Machine-learning estimates, not calculations

At the estimated r2SCAN+rVV10 level, HoHg(110) [Pm-3m] grown on germanium dioxide (100) [P42/mnm] (remark: this method failed a lab check: work of separation) shows a work of separation per unit area of 2.86 J/m². At the estimated r2SCAN+rVV10 level, carbon(0001) [P63/mmc] grown on Mo3B2(100) [P4/mbm] shows a work of separation per unit area of 1.24 J/m². According to estimated r2SCAN+rVV10, NiSi3P4(100) [I-42m] grown on magnesium silicon nitride (010) [Pna21] has a work of separation per unit area of 1 J/m². According to estimated r2SCAN+rVV10, copper(111) [Fm-3m] grown on cobalt(10-11) [P63/mmc] has a work of separation per unit area of 4 J/m². According to estimated r2SCAN+rVV10, molybdenum trioxide (100) [Pnma] grown on lanthanum stannate (100) [Fd-3m] has a work of separation per unit area of 0.79 J/m². At the estimated r2SCAN+rVV10 level, Pm-3m TiRe(111) on Fm-3m Pt(111) shows a work of separation per unit area of 5.5 J/m². According to estimated r2SCAN+rVV10, FeAl6(111) [Cmcm] grown on silver(111) [Fm-3m] has a work of separation per unit area of 2.09 J/m². According to estimated r2SCAN+rVV10, tantalum digermanide (10-10) [P6222] grown on chromium monoboride (021) [Cmcm] has a work of separation per unit area of 4.13 J/m². According to estimated r2SCAN+rVV10, Al(111) on Sc-ended ScB2(0001) (aluminium diboride structure) (remark: this method has passed no lab check, and failed one on pairs that react) has an interface separation energy of 2.75 J/m². According to estimated r2SCAN+rVV10, the scheelite-structured calcium molybdate (001)/iridium(111) interface (remark: this method failed a lab check: a work of adhesion's change between two substrates) has an interface separation energy of 0.85 J/m². According to estimated r2SCAN+rVV10, F-43m TiPtGe(100) on I4/mcm TlInSe2(211) has a work of separation per unit area of 1.3 J/m². According to estimated r2SCAN+rVV10, sodium(100) [Im-3m] grown on lanthanum oxyselenide (0001) [P-3m1] (remark: this method failed a lab check: work of separation) has a work of separation per unit area of 0.34 J/m². According to estimated r2SCAN+rVV10, titanium aluminide (101) [P4/mmm] grown on Pt2B(0001) [P63/mmc] has a work of separation per unit area of 4.92 J/m². At the estimated r2SCAN+rVV10 level, ScPt(110) [Pm-3m] grown on zinc germanium nitride (010) [Pna21] (remark: this method failed a lab check: work of separation) shows a work of separation per unit area of 2.7 J/m². At the estimated r2SCAN+rVV10 level, HoMg(100) [Pm-3m] grown on tungsten diphosphide (010) [Cmc21] shows a work of separation per unit area of 3.53 J/m². At the estimated r2SCAN+rVV10 level, LaPt2(111) [Fd-3m] grown on rhodium trifluoride (01-12) [R-3c] (remark: this method failed a lab check: work of separation) shows a work of separation per unit area of 4.44 J/m². At the estimated r2SCAN+rVV10 level, MgPdF6(01-12) [R-3] grown on aluminum phosphate (10-10) [P3121] shows a work of separation per unit area of 1 J/m². According to estimated r2SCAN+rVV10, gold(100) [Fm-3m] grown on nickel antimonide (10-10) [P63/mmc] has a work of separation per unit area of 1.7 J/m². According to estimated r2SCAN+rVV10, the anti-CdI2-structured diniobium carbide (01−11)/bismuth(0001) interface (remark: this method has passed no lab check, and failed one on pairs that react) has an interface separation energy of 1.51 J/m². At the estimated r2SCAN+rVV10 level, Ti2AlC(0001) [P63/mmc] grown on rubidium oxide (110) [Fm-3m] (remark: this method failed a lab check: work of separation) shows a work of separation per unit area of 2.01 J/m². At the estimated r2SCAN+rVV10 level, silver subfluoride (10-10) [P-3m1] grown on TaNi2(001) [I4/mmm] shows a work of separation per unit area of 2.59 J/m². At the estimated r2SCAN+rVV10 level, Pm-3m TiRe(111) on Pm-3m HoMg(100) shows a work of separation per unit area of 3.62 J/m². At the estimated r2SCAN+rVV10 level, SrHg(111) [Pm-3m] grown on barium magnesium tungstate (111) [Fm-3m] (remark: this method failed a lab check: work of separation) shows a work of separation per unit area of 1.8 J/m². At the estimated r2SCAN+rVV10 level, cobalt distannide (110) [I4/mcm] grown on tungsten disilicide (001) [I4/mmm] shows a work of separation per unit area of 2.25 J/m². At the estimated r2SCAN+rVV10 level, Pnnm PtGe2(010) on Cmm2 V2MoO8(010) (remark: this method failed a lab check: work of separation) shows a work of separation per unit area of 1.24 J/m². At the estimated r2SCAN+rVV10 level, potassium antimonide (0001) [P63/mmc] grown on SrBiO3(011) [P21/c] shows a work of separation per unit area of 1.05 J/m². According to estimated r2SCAN+rVV10, titanium aluminum carbide 312 (0001) [P63/mmc] grown on ZrW2(111) [Fd-3m] has a work of separation per unit area of 5.5 J/m². According to estimated r2SCAN+rVV10, titanium nitride (100) [Fm-3m] grown on barium bismuthate (111) [C2/m] (remark: this method failed a lab check: work of separation) has a work of separation per unit area of 2.8 J/m². According to estimated r2SCAN+rVV10, rhenium(0001) [P63/mmc] grown on MgAg(110) [Pm-3m] has a work of separation per unit area of 2.98 J/m². At the estimated r2SCAN+rVV10 level, nickel arsenide (10-11) [P63/mmc] grown on germanium(111) [Fd-3m] (remark: this method failed a lab check: work of separation) shows a work of separation per unit area of 1.92 J/m². According to estimated r2SCAN+rVV10, BaMoO3(110) [Pm-3m] grown on niobium iron antimonide (100) [F-43m] (remark: this method failed a lab check: work of separation) has a work of separation per unit area of 1.94 J/m². At the estimated r2SCAN+rVV10 level, R-3m PtCoO2(01-12) on P6/mmm ScB2(0001) shows a work of separation per unit area of 4.44 J/m².